Estimates, from a fitted model

# ML-estimated refractive index; ML-estimated Vickers hardness [HV]; ML-estimated band gap [electron volts]; ML-estimated highest optical phonon frequency [cm⁻¹]; ML-estimated melting point [kelvin]
Zn0.2014Hg0.8056Te0.945Sb0.049: 3.26 60 0.31 184 860
Zn4Ge3S9Br2: 2.25 265 2.9 438 1100
CuHgCl3(H2O)2: 1.80 116 2.8 2543 530
Zn0.986Te0.755Ga0.1813Sb0.0777: 3.05 197 1.7 231 1300
CaGe2(GaO4)2: 1.70 605 5.0 897 1700
Tl2Co2(SO4)3: 1.75 328 3.7 1212 1000
Na2NiCl4: 1.62 95 3.4 334 840
MnClO3: 1.91 283 3.0 984 520
Ge0.7Si0.3C: 2.72 2590 2.7 873 2000
Li2EuCl5: 1.73 128 3.2 327 790
V2TlH4BrO4: 1.94 326 2.1 2527 940
K3Al2P3O12: 1.55 667 7.2 1158 1400
Tl3GaS3F6: 1.91 122 2.8 606 610
TaNa7Te6: 2.35 98 1.8 236 950
AgTl2F3: 2.01 81 3.3 287 640
monoclinic Tl2MgCr2O14H12 (No. 14): 1.84 210 2.6 2950 700
BaSc2Si2O8: 1.81 887 6.0 1005 1900
K2Cd2Se3O12: 1.65 222 4.2 931 970
Rb2CuBr4: 1.85 77 1.7 236 660
CuC6N3Cl0.99Br0.01O2: 1.81 274 2.7 2297 590
Na4AsPSe5: 2.33 127 2.2 413 800
Pb0.516Cd0.3184Ba0.0796Sr0.085F2: 1.69 156 5.4 404 1000
Li14Cr2N8S: 2.31 496 2.0 843 1300
K0.95Na0.05FeS2O8: 1.69 448 2.6 1251 970